A fitted model's guesses for materials that may not exist

We ran ML-r2SCAN with HSE06 band edges on V3Sn on a CdTe(001) substrate (remark: this method failed a lab check) and found that its electron injection barrier is 0.49 eV.

When ErSi on diamond(001) is calculated with ML-r2SCAN with HSE06 band edges (remark: this method failed a lab check; 4f levels left out), the electron injection barrier is 4.31 eV.

When Au2Pb on O-terminated diamond(001) is calculated with ML-r2SCAN with HSE06 band edges (remark: this method failed a lab check), the electron injection barrier is 2.48 eV.

When WIr on an O-terminated diamond(001) substrate is calculated with ML-r2SCAN with HSE06 band edges (remark: this method failed a lab check), the electron injection barrier is 3.43 eV.

When Co2Si on a 3C-SiC(001) substrate is calculated with ML-r2SCAN with HSE06 band edges (remark: this method failed a lab check), the electron injection barrier is 0.53 eV.

When Sc5Sn3 on β-Ga2O3(010) is calculated with ML-r2SCAN with HSE06 band edges (remark: this method failed a lab check), the electron injection barrier is 0.08 eV.

We ran ML-r2SCAN with HSE06 band edges on Zr2Pd on a CdS(000-1) substrate (remark: this method failed a lab check) and found that its electron injection barrier is 0.20 eV.

When HfSi2 on an O-terminated diamond(001) substrate is calculated with ML-r2SCAN with HSE06 band edges (remark: this method failed a lab check), the electron injection barrier is 2.96 eV.

We ran ML-r2SCAN with HSE06 band edges on LaSe on an InGaAs2(110) substrate (remark: this method failed a lab check) and found that its electron injection barrier is -0.02 eV.

When ErZn12 on Ge(111) is calculated with ML-r2SCAN with HSE06 band edges (remark: this method failed a lab check; 4f levels left out), the electron injection barrier is 0.50 eV.

When HfC on a GaN(000-1) substrate is calculated with ML-r2SCAN with HSE06 band edges (remark: this method failed a lab check), the electron injection barrier is 0.57 eV.

We ran ML-r2SCAN with HSE06 band edges on NbC on a Si(110) substrate, with N segregation (remark: this method failed a lab check) and found that its electron injection barrier is 0.37 eV.

When WB2 on an AlP(110) substrate is calculated with ML-r2SCAN with HSE06 band edges (remark: this method failed a lab check), the electron injection barrier is 0.55 eV.

When MoIr3 on GaAs(001) is calculated with ML-r2SCAN with HSE06 band edges (remark: this method failed a lab check), the electron injection barrier is 0.62 eV.

When Sr on an AlGaN2(0001) substrate is calculated with ML-r2SCAN with HSE06 band edges (remark: this method failed a lab check), the electron injection barrier is 0.68 eV.

We ran ML-r2SCAN with HSE06 band edges on V2AlC on a ZnO(10-10) substrate (remark: this method failed a lab check) and found that its electron injection barrier is -0.15 eV.

We ran ML-r2SCAN with HSE06 band edges on Ta2Co on AlGaN2(0001) (remark: this method failed a lab check) and found that its electron injection barrier is 1.05 eV.

When SrSi on CdTe(001) is calculated with ML-r2SCAN with HSE06 band edges (remark: this method failed a lab check), the electron injection barrier is -0.12 eV.

We ran ML-r2SCAN with HSE06 band edges on PdCu3 on a GaSb(001) substrate (remark: this method failed a lab check) and found that its electron injection barrier is 0.36 eV.

We ran ML-r2SCAN with HSE06 band edges on Hf2Ga3 on ZnO(000-1) (remark: this method failed a lab check) and found that its electron injection barrier is 0.12 eV.

When LaPd5 on N-terminated diamond(110) is calculated with ML-r2SCAN with HSE06 band edges (remark: this method failed a lab check), the electron injection barrier is 2.55 eV.

When ScRu on a CdS(10-10) substrate is calculated with ML-r2SCAN with HSE06 band edges (remark: this method failed a lab check), the electron injection barrier is -0.04 eV.

We ran ML-r2SCAN with HSE06 band edges on Ni2In3 on a BAs(001) substrate (remark: this method failed a lab check) and found that its electron injection barrier is 1.39 eV.

We ran ML-r2SCAN with HSE06 band edges on Ho on 4H-SiC(0001) (remark: this method failed a lab check; 4f levels left out) and found that its electron injection barrier is 1.18 eV.